Machine-learning estimates, not calculations

crystal, method, remark, result
MoP(10-10) with a Nb2GaC(0001) overlayer, estimated r2SCAN+rVV10, -, work per unit area to separate the interface into two free surfaces 4.61 J/m²
Fm-3m Al(100) on P63/mmc V2AlC(0001), estimated r2SCAN+rVV10, -, work per unit area to separate the interface into two free surfaces 4.17 J/m²
SiC(111)B (F-43m) with a CoB(001) overlayer, estimated r2SCAN+rVV10, this method failed a lab check: work of separation, work per unit area to separate the interface into two free surfaces 4.55 J/m²
P6322 Ni3N(10-11) on I41/amd YPO4(100), estimated r2SCAN+rVV10, this method failed a lab check: work of separation, work per unit area to separate the interface into two free surfaces 1.07 J/m²
InP(111)B with a Nb2AlC(0001) overlayer, estimated r2SCAN+rVV10, this method failed a lab check: work of separation, work per unit area to separate the interface into two free surfaces 3.73 J/m²
LaOS(201) with a HoTe(100) overlayer, estimated r2SCAN+rVV10, this method failed a lab check: work of separation, work per unit area to separate the interface into two free surfaces 1.17 J/m²
cubic HfO2(110) with a B6P(10-11) overlayer, estimated r2SCAN+rVV10, -, work per unit area to separate the interface into two free surfaces 1.65 J/m²
NiMnSb(110) with a Cr5B3(101) overlayer, estimated r2SCAN+rVV10, -, work per unit area to separate the interface into two free surfaces 3.73 J/m²
P21/c Co2Al9(001) on P42/mnm GeO2(100), estimated r2SCAN+rVV10, this method failed a lab check: work of separation, work per unit area to separate the interface into two free surfaces 1.95 J/m²
NbO(100) with a LiPd(10-10) overlayer, estimated r2SCAN+rVV10, -, work per unit area to separate the interface into two free surfaces 3.45 J/m²
K(110)/rock salt-structured TiC(001), estimated r2SCAN+rVV10, "this method has passed no lab check, and failed one on pairs that react", reversible work per unit area to separate the interface into two free surfaces 0.66 J/m²
Tc(0001) with a NbAu2(11-20) overlayer, estimated r2SCAN+rVV10, -, work per unit area to separate the interface into two free surfaces 4.39 J/m²
Cu(001)/orthorhombic perovskite-structured CaTiO3(001), estimated r2SCAN+rVV10, this method failed a lab check: a work of adhesion's change between two substrates, reversible work per unit area to separate the interface into two free surfaces 0.97 J/m²
CdF2(111) with an In(101) overlayer, estimated r2SCAN+rVV10, this method failed a lab check: work of separation, work per unit area to separate the interface into two free surfaces 0.52 J/m²
Ba2MgWO6(110) with a TmOI(001) overlayer, estimated r2SCAN+rVV10, -, work per unit area to separate the interface into two free surfaces 0.32 J/m²
Cmcm Y3Ge4(001) on Pnma BaCu2Se2(100), estimated r2SCAN+rVV10, this method failed a lab check: work of separation, work per unit area to separate the interface into two free surfaces 2.29 J/m²
CoSn(20-21) with a V2GaC(0001) overlayer, estimated r2SCAN+rVV10, -, work per unit area to separate the interface into two free surfaces 4.17 J/m²
LaMg3(100) with an YAg(100) overlayer, estimated r2SCAN+rVV10, -, work per unit area to separate the interface into two free surfaces 2.25 J/m²
RbDyO2(0001) with a Pr2O2Se(0001) overlayer, estimated r2SCAN+rVV10, -, work per unit area to separate the interface into two free surfaces 0.22 J/m²
Cmcm LaRh(010) on P-3m1 SrMg2N2(10-11), estimated r2SCAN+rVV10, this method failed a lab check: work of separation, work per unit area to separate the interface into two free surfaces 0.78 J/m²
Pm-3m RuAl(110) on P63mc MgTe(10-10), estimated r2SCAN+rVV10, this method failed a lab check: work of separation, work per unit area to separate the interface into two free surfaces 1.25 J/m²
Ce(001)/rock salt-structured NbN(001), estimated r2SCAN+rVV10, "this method has passed no lab check, and failed one on pairs that react", reversible work per unit area to separate the interface into two free surfaces 2.35 J/m²
K3Bi(10-10) with a HfS2(0001) overlayer, estimated r2SCAN+rVV10, -, work per unit area to separate the interface into two free surfaces 0.51 J/m²
CoAl(110)/andalusite-structured Al2SiO5(101), estimated r2SCAN+rVV10, this method failed a lab check: a work of adhesion's change between two substrates, reversible work per unit area to separate the interface into two free surfaces 0.96 J/m²